# Machine-learning estimates for known or invented materials (not calculations)

| compound | symmetry | case | functional | remark | result |
|---|---|---|---|---|---|
| single-layer GaTe/ZrN (100) interface | - | - | ML-r2SCAN+rVV10 with HSE06 band edges | this method failed a lab check | Schottky barrier to the conduction band 0.30 eV |
| amorphous Si58Y37Ti5 oxynitride with 20% N | - | - | ML-r2SCAN | a learned potential made the glass | formation energy -2.86 eV/atom |
| Ca4GaTaO8 | P21/c | (10-1) surface, from the bulk band edges | ML-r2SCAN | - | valence band maximum below the vacuum level 5.71 eV |
| monolayer GeS on CuZn(110) | - | - | ML-r2SCAN+rVV10 with HSE06 band edges | this method failed a lab check | Schottky barrier to the conduction band 1.07 eV |
| glassy As<sub>39</sub>Ga<sub>28</sub>Te<sub>33</sub> | - | - | ML-r2SCAN+D3 | a learned potential made the glass | estimated band gap (tail states excluded) 1.30 eV |
| CsCuWTe4 | I-4 | temperature: 300 | ML-r2SCAN | - | average lattice thermal conductivity κ<sub>L</sub> at 300 K without isotope scattering (Boltzmann transport equation, r2SCAN) 0.51 W/(m K) |
| interface between MgAu and AlGaN<sub>2</sub> (10-10) | - | - | ML-r2SCAN with HSE06 band edges | this method failed a lab check | Schottky barrier to the conduction band 2.16 eV |
| AgCu<sub>3</sub>Zn<sub>6</sub>Ga<sub>4</sub>S<sub>14</sub> | C2 | Mg atom occupying a Zn lattice site (Mg<sub>Zn</sub>) | an ML model of the study of a defect (r2SCAN, against HSE06's band edges) | further charges may be stable | ΔE<sub>f</sub> of the defect at midgap under optimal growth conditions for its formation 0.03 eV |